Properties predicted by machine learning for possibly hypothetical materials.

formula, symmetry, method, mean electron effective mass [m_e]
LuAlSeO6, "P312, No. 149", ML-r2SCAN+rVV10, 0.6
Ge4MoBr6F36, "C2/m, No. 12", ML-r2SCAN+rVV10, 18
Ra8AsP3Br4, R-3m, ML-r2SCAN+rVV10, 0.4
Rb2Ti2Ga4As2O15, "I-42m, No. 121", ML-DFT (r2SCAN), 5
barium silver gold sulfide BaAgAuS2, "Cmme, No. 67", ML-DFT (r2SCAN), 0.4
SiGeH2O4, "P-43m, No. 215", ML-r2SCAN+U, 1.1
TaNbZnCuO6F2, "Cc, No. 9", ML-DFT (r2SCAN), 10
cesium barium neptunium selenide Cs3Ba2NpSe6, "C2/m, No. 12", ML-r2SCAN+rVV10, 5
nickel titanium molybdenum oxide NiTiMoO6, "Pna2_1, No. 33", ML-r2SCAN+U, 3
BiIn2O3F3, P21212, ML-r2SCAN+rVV10, 0.6
Ba2La4AgBiO11, P21/c, ML-DFT (r2SCAN), 1.5
CsRbSiTe3, "P2/m, No. 10", ML-r2SCAN+rVV10, 0.9
TiMoO4F2, P1, ML-r2SCAN+rVV10, 1.4
cesium potassium chloride Cs3KCl4, "Cmmm, No. 65", ML-r2SCAN+rVV10, 0.4
Mg2Zn3Si3Ag6Te14, "Pnnm, No. 58", ML-DFT (r2SCAN), 0.27
C3H6K2N10O4, "P-1, No. 2", ML-r2SCAN+rVV10, 15
Zn3Ge2Te5, "Cm, No. 8", ML-r2SCAN+rVV10, 0.3
C6H10O3Fe2·H2O, P1, ML-r2SCAN+rVV10, 9
Tl2MgSiS4, "I-42m, No. 121", ML-DFT (r2SCAN), 0.4
P2TeCl2, "P-3, No. 147", ML-r2SCAN+rVV10, 1.0
Sr2BiSbO6, "P4mm, No. 99", ML-DFT (r2SCAN), 0.4
Cs2Pt3BiS6, Fmmm, ML-r2SCAN+rVV10, 1.2
Li9Dy6Sc6Ga2Fe3O30, "P2_1/c, No. 14", ML-r2SCAN+U, 22
calcium hafnium nitride CaHf4N6, "P2_1/c, No. 14", "ML-r2SCAN, over all directions", 0.7
C13H10CdFNpO5, P-1, ML-r2SCAN+rVV10, 20
sodium orthotantalate, "Pnma, No. 62", "ML-r2SCAN+rVV10, without spin-orbit coupling, over all directions", 0.5
Zr15PoO32, P1, ML-DFT (r2SCAN), 5
AgOsF6, R-3m, ML-DFT (r2SCAN), 14
strontium iron neptunium oxide SrFeNpO6, "P312, No. 149", ML-r2SCAN+U, 21
Rb5IO6, "C2/m, No. 12", ML-DFT (r2SCAN), 0.5
La4Eu2Ta3Bi3O21, "P-6m2, No. 187", ML-r2SCAN+rVV10, 23
potassium lithium lead sulfide KLi3PbS4, "P-1, No. 2", ML-DFT (r2SCAN), 0.6